Neural-network predictions for possibly hypothetical materials.

* SrLaAsS6 (P-31c): ML-r2SCAN and HSE06 static dielectric constant 15.4
* Lu2Si3O3N4 (P-421m): ML-r²SCAN static dielectric constant 13.7
* C9H6Cu3O9 (R3m, No. 160): ML-r²SCAN static dielectric constant 4.72
* LiLa2FO3 (R-3m, No. 166): ML-r²SCAN static dielectric constant 21.1
* Y2HfNiO6 (P2_1/c, No. 14): ML-HSE static dielectric constant 19.9
* Ba3Ni2As2O10 (P2_1, No. 4): ML-r2SCAN+U and HSE06 static dielectric constant 11.4
* BiAsC6O12 (P2, No. 3): ML-r2SCANh static dielectric constant 8.3
* Na2UO2Se2 (C2/m, No. 12): ML-r²SCAN static dielectric constant 13.0
* Mn3Cu3Sn2Se3O7 (P21/c): ML-r²SCAN static dielectric constant 16.6
* Tl2ZrTe5 (Pnma, No. 62): ML-r2SCAN and r2SCAN+rVV10 static dielectric constant 35.4
* FrCsPdI4 (I-4, No. 82): ML-r2SCAN and r2SCAN+rVV10 static dielectric constant 6.26
* Na2CdMn2Se6 (Cc, No. 9): ML-r²SCAN static dielectric constant 15.7
* Li5MgZnAs3 (P3m1, No. 156): ML-r2SCAN+rVV10 static dielectric constant 16.6
* TlBe2VF8 (R-3, No. 148): ML-r2SCAN+U and HSE06 static dielectric constant 8.8
* GdMg3AlGe9O24 (P-1): ML-r2SCAN+rVV10 static dielectric constant 11.2
* ZnCdSi2P4 (I-4, No. 82): ML-r2SCANh static dielectric constant 11.0